Rough figures, taken from calculations and perturbed at random.

If approximate r2SCAN with hybrid band edges is used for a-BO₁.₀₉N₀.₂₇ on monolayer MoSe₂ (remark: a learned potential made the glass; this method failed its lab check), the resulting CBO (B₁O₁.₀₉N₀.₂₇ relative to MoSe₂) is about 3.15 eV.
Applied to Ni(001) on YAlO3(001) (orthorhombic perovskite structure), approximate r2SCAN+rVV10 with HSE06 band edges gives the n-type barrier height as about 3.3 eV.
Approximate r2SCAN+rVV10 with HSE06 band edges | Fm-3m LaSb(100) on P42/m PdS(001) (remark: this method failed a lab check: a barrier's change between two metals on one substrate) | n-type barrier height | -0.42 eV
With the approximate r2SCAN with HSE06 band edges functional, the n-type barrier height for Ga₂AsP(110) with a Rh₂Ge overlayer (remark: this method failed a lab check: a barrier's change between two contacts on one III–V crystal; this method failed a lab check: a barrier's change between two nitrides or other such compounds on Si or Ge) works out to about 1.38 eV.
For amorphous SiO2 on 3C-SiC (remark: a learned potential made the glass; this method failed its lab check), approximate r2SCAN with hybrid band edges gives the CBO (SiO₂ relative to 3C-SiC) as 3.59 eV.
